Output of a DFT surrogate for real and hypothetical materials (not calculations):

compound & symmetry & functional & mean acoustic wave velocity [km/s] \\
\hline
tetragonal Y6HfAl12Ni9Rh3Au & P4mm, No. 99 & ML-r²SCAN & 3.00 \\